Estimated by a model fitted to DFT

{"compound": "β-Ga2O3", "space_group": "C2/m", "system": "Ca on Ga's site next to I on O's site", "method": "estimated HSE06", "association energy (neutral pair from neutral constituents, isolated defects minus complex) [eV]": 3.98}
{"compound": "ZB indium phosphide", "system": "As–O complex (AsIn–OP)", "method": "estimated HSE06", "association energy ((As_{In}–O_{P})^× formed from As_{In}^× + O_{P}^×, isolated defects minus complex) [eV]": 1.18}
{"compound": "wurtzite aluminum nitride", "system": "Zn–Zn complex (ZnAl–ZnAl)", "method": "ML-HSE06", "association energy (neutral pair from neutral constituents, isolated defects minus complex) [eV]": 0.17}
{"compound": "bixbyite indium(III) oxide", "space_group": "Ia-3", "system": "vacancy–O complex (V_{In}–O_{i})", "method": "ML-HSE06", "remark": "shallow levels aren't counted", "ε(+/0) − E_v [eV]": 1.52}
{"compound": "polar orthorhombic hafnia", "system": "W interstitial migration, q = +3", "method": "estimated HSE06", "migration barrier [eV]": 3.07}
{"compound": "anatase titanium dioxide", "space_group": "I4_1/amd", "system": "Al–C complex (Al_{Ti}–C_{i})", "method": "ML-HSE06", "remark": "shallow levels aren't counted", "ε(+/0) − E_v [eV]": 3.55}
{"compound": "c-silicon", "system": "Ti–Ni complex (Ti_{Si}–Ni_{i})", "method": "ML-predicted HSE06", "remark": "shallow levels aren't counted", "ε(+/0) − E_v [eV]": 0.17}
{"compound": "diamond-cubic germanium", "system": "diffusion of Ge-site Mn via Ge vacancies, q = -1", "method": "ML-predicted HSE06", "migration barrier [eV]": 1.12}
{"compound": "rutile tin dioxide", "space_group": "P4_2/mnm", "system": "Li–Ta complex (LiSn–TaSn)", "method": "ML-estimated HSE06", "association energy (E_F at the CBM, isolated defects minus complex) [eV]": 1.9}
{"compound": "zincblende zinc selenide", "system": "In interstitial migration, q = +1", "method": "surrogate r²SCAN", "migration barrier [eV]": 0.94}
{"compound": "carbon", "space_group": "Fd-3m", "system": "Mg–Pd complex (MgC–PdC)", "method": "ML-estimated HSE06", "remark": "shallow levels aren't counted", "E_c − ε(0/-) [eV]": 1.88}
{"compound": "3C-SiC", "space_group": "F-43m", "system": "interstitial C next to interstitial F", "method": "ML-HSE06", "remark": "shallow levels aren't counted", "ε(0/-) − E_v [eV]": 2.02}
{"compound": "beta-Si3N4", "space_group": "P63/m", "system": "As on N's site next to Ti on Si's site", "method": "ML-HSE06", "association energy ((As_{N}–Ti_{Si})^• formed from As_{N}^• + Ti_{Si}^×, isolated defects minus complex) [eV]": 0.46}
{"compound": "α-aluminum oxide", "system": "Sn–O complex (Sn_{Al}–O_{i})", "method": "ML-HSE06", "remark": "shallow levels aren't counted", "ε(2+/+) − E_v [eV]": 0.89}
{"compound": "zincblende zinc telluride", "system": "C interstitial migration, q = 0", "method": "ML-estimated HSE06", "migration barrier [eV]": 0.87}
{"compound": "zincblende cadmium telluride", "system": "Cr interstitial migration, q = +1", "method": "ML-predicted HSE06", "migration barrier [eV]": 0.56}
{"compound": "magnesium oxide", "space_group": "Fm-3m", "system": "As–Fe complex (AsMg–FeMg)", "method": "ML-estimated HSE06", "association energy (neutral pair from neutral constituents, isolated defects minus complex) [eV]": 0.63}
{"compound": "zincblende gallium arsenide", "system": "Se–K complex (Se_{As}–K_{i})", "method": "ML-predicted HSE06", "remark": "shallow levels aren't counted", "E_c − ε(2+/0) [eV]": 0.14}
{"compound": "cubic BAs", "space_group": "F-43m", "system": "Be on B's site next to interstitial Li", "method": "surrogate HSE06", "association energy (neutral pair from neutral constituents, isolated defects minus complex) [eV]": 2.54}
{"compound": "α-quartz silica", "system": "C–N complex (C_{O}–N_{i})", "method": "ML-estimated HSE06", "remark": "shallow levels aren't counted", "ε(2+/+) − E_v [eV]": 0.98}
{"compound": "La2O3", "space_group": "P-3m1", "system": "P migration by the vacancy mechanism, hexagonal, on O's site, paired with a vacancy of O, charge -1", "method": "surrogate r²SCAN", "migration barrier [eV]": 2.63}
{"compound": "SiGe", "space_group": "F-43m", "system": "P migration by the interstitial mechanism, ordered zinc-blende, charge 0", "method": "ML-r²SCAN", "migration barrier [eV]": 0.66}
{"compound": "wurtzite gallium nitride", "system": "C–Zr complex (CN–ZrGa)", "method": "ML-HSE06", "association energy ((C_{N}–Zr_{Ga})^• formed from C_{N}^× + Zr_{Ga}^•, isolated defects minus complex) [eV]": 0.04}
{"compound": "GeO2", "space_group": "P3121", "system": "B migration by the interstitial mechanism, α-quartz, charge +3", "method": "ML-estimated HSE06", "migration barrier [eV]": 0.85}